Surrogate-model predictions

Compound & Functional & Remark & Result \\
\hline
monoclinic CuAl(001) on a tetragonal TiAl(001) substrate & ML-r²SCAN+rVV10 & - & work per unit area to separate the interface into two free surfaces 4.65 J m-2 \\
Pbcn Mo2C(101) on Pmmn Ag3Sn(001) & ML-r²SCAN+rVV10 & - & work per unit area to separate the interface into two free surfaces 2.62 J m-2 \\
AgMg(110) coating on Fe2P-type Pd$_2$Si(11−21) & ML-r²SCAN+rVV10 & this method has passed no lab check, and failed one on pairs that react & reversible work per unit area to separate the interface into two free surfaces 2.35 J m-2 \\
cubic V$_3$Si(110) on a B35 CoSn(0001) substrate & ML-r²SCAN+rVV10 & - & work per unit area to separate the interface into two free surfaces 4.95 J m-2 \\
monoclinic TaSb$_2$(10-1) on a cubic RhSi(100) substrate & ML-r²SCAN+rVV10 & - & work per unit area to separate the interface into two free surfaces 1.3 J m-2 \\
rhombohedral HgIn(01-12) on a face-centered cubic Ag(111) substrate & ML-r²SCAN+rVV10 & - & work per unit area to separate the interface into two free surfaces 1.59 J m-2 \\
cubic ScAl$_3$(110) on a monoclinic Nb$_2$Se$_3$(10-1) substrate & ML-r²SCAN+rVV10 & - & work per unit area to separate the interface into two free surfaces 1.37 J m-2 \\
Fm-3m YSe(100) on Pna21 BiInO3(100) & ML-r²SCAN+rVV10 & this method failed a lab check: work of separation & work per unit area to separate the interface into two free surfaces 1.77 J m-2 \\
face-centered cubic Au(111) on a cubic Pd$_3$Sn(110) substrate & ML-r²SCAN+rVV10 & - & work per unit area to separate the interface into two free surfaces 2.53 J m-2 \\
hexagonal Pt$_2$Si$_3$(10-10) on a cubic Laves phase ZrW$_2$(100) substrate & ML-r²SCAN+rVV10 & - & work per unit area to separate the interface into two free surfaces 4.79 J m-2 \\
cubic TiC(100) on a cubic SrTiO$_3$(110) substrate & ML-r²SCAN+rVV10 & this method failed a lab check: work of separation & work per unit area to separate the interface into two free surfaces 0.87 J m-2 \\
cubic HoTl(110) on a half-Heusler ThNiSn(110) substrate & ML-r²SCAN+rVV10 & this method failed a lab check: work of separation & work per unit area to separate the interface into two free surfaces 2.2 J m-2 \\